Surrogate-model predictions

Q: What does ML-r2SCAN give for Cr migration by the interstitial mechanism in YOF in R-3m (rhombohedral, charge +2)?
A: The activation energy for migration is 1.86 eV.

Q: What does estimated HSE06 give for a complex of one Ni atom in an interstitial position and the Li interstitial at nearest-neighbour separation in zircon, ZrSiO4 (remark: shallow levels aren't counted)?
A: The energy of the +3/+2 transition below the conduction band bottom is 4.3 eV.

Task: estimate the estimated HSE06 result for an extra K atom between lattice sites directly beside a single B vacancy in cubic BN (remark: shallow levels aren't counted).
Answer: thermodynamic 0/-1 level above the valence band 2.1 eV

Task: estimate the ML-predicted HSE06 result for Mg replacing a Be atom beside Ca substituting for Be in wurtzite BeO.
Answer: pair binding energy (Ca_Be(0) + Mg_Be(0) → Ca_Be–Mg_Be(0)) 0.03 eV

Task: estimate the ML-estimated HSE06 result for C in place of one O atom paired with an extra, interstitial Na atom in monoclinic HfO2 in P21/c.
Answer: binding energy (positive if they attract) (C_O(-1) + Na_i(+1) → C_O–Na_i(0)) 0.61 eV

Q: What does ML-predicted HSE06 give for Ge on Si's site next to Zr on Si's site in diamond cubic Si in Fd-3m?
A: The energy released by the reaction Ge_Si(0) + Zr_Si(0) → Ge_Si–Zr_Si(0) is 0.08 eV.

Task: estimate the surrogate r2SCAN result for Al interstitial in the 0 charge state in orthorhombic Si2N2O.
Answer: hopping barrier for long-range diffusion 1.04 eV

Q: What does surrogate HSE06 give for Sn in place of one Ga atom next to Y at a Ga site in crystalline InGaZnO4, with Ga and Zn ordered in rows?
A: The fixed-charge binding energy for Sn_Ga(+1) + Y_Ga(0) → Sn_Ga–Y_Ga(+1) is 0.03 eV.

Q: What does ML-HSE06 give for a vacancy of O next to interstitial Cu in zincite (ZnO)?
A: The E_B (neutral) is 0.67 eV.

Task: estimate the ML-estimated HSE06 result for a complex of carbon at an oxygen site and manganese at an aluminum site in theta-Al2O3 in C2/m (remark: shallow levels aren't counted).
Answer: transition level for +4/+3 relative to the VBM 0.94 eV

Task: estimate the ML-estimated r2SCAN result for Ge migration by the interstitial mechanism in AlAs in F-43m (zinc-blende, charge -2).
Answer: migration energy 1.17 eV

Task: estimate the estimated r2SCAN result for substitutional Te on the N sublattice diffusing with a N vacancy in the -2 charge state in AlN (wurtzite).
Answer: migration barrier 5.03 eV

Task: estimate the surrogate HSE06 result for Be on Ga's site next to interstitial Cr in zinc-blende GaAs.
Answer: stabilization energy of the pair in Be_Ga(-1) + Cr_i(+1) → Be_Ga–Cr_i(0) 0.54 eV

Task: estimate the surrogate HSE06 result for a nearest-neighbor pair of N on the P site and a K atom occupying an In site in zinc-blende InP in F-43m.
Answer: equilibrium binding energy at the valence band's top 0.85 eV

Task: estimate the ML-HSE06 result for the first-neighbour pair formed by one Ta atom in place of a host In atom and the C-on-As substitution in In0.5Ga0.5As, with In and Ga in alternate (001) planes (the real alloy is mostly random).
Answer: binding energy (positive if they attract) (C_As(-1) + Ta_In(+1) → C_As–Ta_In(0)) 0.4 eV

Task: estimate the estimated HSE06 result for diffusing W interstitials, q = +4 in ZrO2 (monoclinic).
Answer: migration barrier 2.51 eV